Approximate values from a learned model for known or invented materials.

amorphous Si84Ge16 oxynitride with 67% N / ML-r2SCAN+rVV10 (remark: a learned potential made the glass) / formation energy per atom (E_form): -1.45 eV/atom
amorphous Ir60Si28Ge12 oxide / ML-r2SCAN+rVV10 (remark: a learned potential made the glass) / formation energy per atom (E_form): -1.93 eV/atom
a-(TiO2)0.63(HfO2)0.265(Al2O3)0.105 / ML-r2SCAN+rVV10 (remark: a learned potential made the glass) / formation energy per atom (E_form): -3.40 eV/atom
amorphous B58Si42 oxynitride with 26% N / ML-r2SCAN+rVV10 (remark: a learned potential made the glass) / formation energy per atom (E_form): -2.19 eV/atom
amorphous Si64Ge19Al17 oxide / ML-r2SCAN+rVV10 (remark: a learned potential made the glass) / formation energy per atom (E_form): -2.74 eV/atom
a-(SiO2)0.603(ZrO2)0.339(B2O3)0.058 / ML-r2SCAN+rVV10 (remark: a learned potential made the glass) / formation energy per atom (E_form): -3.11 eV/atom
amorphous Ge20Mo12Te68 / ML-r2SCAN+rVV10 (remark: a learned potential made the glass) / formation energy per atom (E_form): -0.01 eV/atom
a-Si0.88La0.12O1.459N0.32 / ML-r2SCAN+rVV10 (remark: a learned potential made the glass) / formation energy per atom (E_form): -2.66 eV/atom
a-Sn9Si18Se73 (at.%) / ML-r2SCAN+rVV10 (remark: a learned potential made the glass) / formation energy per atom (E_form): -0.29 eV/atom
a-Mo77C11H12 (at.%, 2.289 g/cm3) / ML-r2SCAN+rVV10 (remark: a learned potential made the glass) / formation energy per atom (E_form): 0.35 eV/atom
a-Ge50Sb6Te28Se16 (at.%) / ML-r2SCAN+rVV10 (remark: a learned potential made the glass) / formation energy per atom (E_form): 0.03 eV/atom
a-(K2O)0.72(B2O3)0.23(La2O3)0.05 / ML-r2SCAN+rVV10 (remark: a learned potential made the glass) / formation energy per atom (E_form): -2.19 eV/atom
a-Hf0.71Ti0.19Zr0.1O0.938N0.708 / ML-r2SCAN+rVV10 (remark: a learned potential made the glass) / formation energy per atom (E_form): -2.78 eV/atom
amorphous Si83Mg11Y6 oxynitride with 73% N / ML-r2SCAN+rVV10 (remark: a learned potential made the glass) / formation energy per atom (E_form): -1.61 eV/atom
amorphous Hf45Co32Ge15Ti8 oxide / ML-r2SCAN+rVV10 (remark: a learned potential made the glass) / formation energy per atom (E_form): -2.89 eV/atom
amorphous Si63B29Al8 oxide / ML-r2SCAN+rVV10 (remark: a learned potential made the glass) / formation energy per atom (E_form): -2.86 eV/atom
a-As24Se71S5 (at.%) / ML-r2SCAN+rVV10 (remark: a learned potential made the glass) / formation energy per atom (E_form): 0.03 eV/atom
amorphous Si79In10Y8B3 oxide / ML-r2SCAN+rVV10 (remark: a learned potential made the glass) / formation energy per atom (E_form): -2.89 eV/atom
amorphous Zn74W13Ga13 oxide / ML-r2SCAN+rVV10 (remark: a learned potential made the glass) / formation energy per atom (E_form): -1.78 eV/atom
a-(In2O3)0.418(SnO2)0.355(ZnO)0.227 / ML-r2SCAN+rVV10 (remark: a learned potential made the glass) / formation energy per atom (E_form): -1.74 eV/atom
amorphous Y45Ge10As3Se42 / ML-r2SCAN+rVV10 (remark: a learned potential made the glass) / formation energy per atom (E_form): -1.61 eV/atom
a-(In2O3)0.562(WO3)0.219(SnO2)0.219 / ML-r2SCAN+rVV10 (remark: a learned potential made the glass) / formation energy per atom (E_form): -1.87 eV/atom
a-Al42H58 (at.%, 1.706 g/cm3) / ML-r2SCAN+rVV10 (remark: a learned potential made the glass) / formation energy per atom (E_form): -0.21 eV/atom
amorphous Zr52Y19Au12Cu17 / ML-r2SCAN (remark: a learned potential made the glass) / formation energy per atom (E_form): -0.12 eV/atom